Output of a DFT surrogate for possibly hypothetical materials (not first-principles results)

Task: estimate the ML-HSE06 with spin–orbit coupling result for the Ga0.5In0.5As–Al0.125In0.875As heterointerface, pseudomorphic on AlAs(001) (remark: this method failed a lab check).
Answer: conduction band discontinuity ΔEc (positive if higher in In0.875Al0.125As) -0.06 eV

Task: estimate the ML-HSE06 with spin–orbit coupling result for the MgSe0.125S0.875–magnesium sulfide heterointerface, pseudomorphic on Ge(110) (remark: this method failed a lab check).
Answer: conduction band discontinuity ΔEc (positive if higher in MgS) 0.06 eV

Q: What does ML-HSE06 with spin–orbit coupling give for the In0.625Ga0.375As0.75P0.25–In0.875Al0.125As0.9375P0.0625 heterointerface, pseudomorphic on Al0.8125Ga0.1875Sb(001) (remark: this method failed a lab check)?
A: The conduction band discontinuity ΔEc (positive if higher in In0.875Al0.125As0.9375P0.0625) is 0.05 eV.

Q: What does ML-HSE06 with spin–orbit coupling give for In0.0625Al0.5625Ga0.375As/AlP0.25Sb0.75 on InP(001) (remark: this method failed a lab check)?
A: The conduction band discontinuity ΔEc (positive if higher in AlP0.25Sb0.75) is 0.12 eV.

Task: estimate the ML-HSE06 with spin–orbit coupling result for the Al0.6875Ga0.3125P0.375Sb0.625–Al0.6875In0.3125As heterointerface, pseudomorphic on InP(001) (remark: this method failed a lab check).
Answer: conduction band discontinuity ΔEc (positive if higher in In0.3125Al0.6875As) -0.08 eV

Q: What does ML-HSE06 with spin–orbit coupling give for Si0.6875Ge0.3125/Si0.15625Ge0.84375 on Si0.65625Ge0.34375(001) (remark: this method failed a lab check)?
A: The conduction band discontinuity ΔEc (positive if higher in Si0.15625Ge0.84375) is 0.28 eV.

Q: What does ML-HSE06 with spin–orbit coupling give for GaAs0.5625Sb0.4375/GaAs0.125P0.875 on Ge(001) (remark: this method failed a lab check)?
A: The conduction band discontinuity ΔEc (positive if higher in GaAs0.125P0.875) is -0.13 eV.

Task: estimate the ML-HSE06 with spin–orbit coupling result for the Hg0.125Zn0.875S0.6875Te0.3125–germanium heterointerface, pseudomorphic on Si0.75Ge0.25(001) (remark: this method failed a lab check).
Answer: conduction band discontinuity ΔEc (positive if higher in Ge) 0.13 eV

Task: estimate the ML-HSE06 with spin–orbit coupling result for the gallium nitride–In0.25Al0.75As0.6875Sb0.3125 heterointerface, pseudomorphic on In0.25Ga0.75Sb(001) (remark: this method failed a lab check).
Answer: conduction band discontinuity ΔEc (positive if higher in In0.25Al0.75As0.6875Sb0.3125) 0.62 eV

Task: estimate the ML-HSE06 with spin–orbit coupling result for GaAs/Al0.8125Ga0.1875As on Ge(110) (remark: this method failed a lab check).
Answer: conduction band discontinuity ΔEc (positive if higher in Al0.8125Ga0.1875As) 0.18 eV

Task: estimate the ML-HSE06 with spin–orbit coupling result for the Ge0.4375Si0.5625–Ge0.28125Si0.71875 heterointerface, pseudomorphic on In0.5625Al0.4375P(001) (remark: this method failed a lab check).
Answer: conduction band discontinuity ΔEc (positive if higher in Si0.71875Ge0.28125) -0.12 eV

Q: What does ML-HSE06 with spin–orbit coupling give for the Si0.625Ge0.3125Sn0.0625–germanium heterointerface, pseudomorphic on Si0.1875Ge0.8125(001) (remark: this method failed a lab check)?
A: The conduction band discontinuity ΔEc (positive if higher in Ge) is 0.34 eV.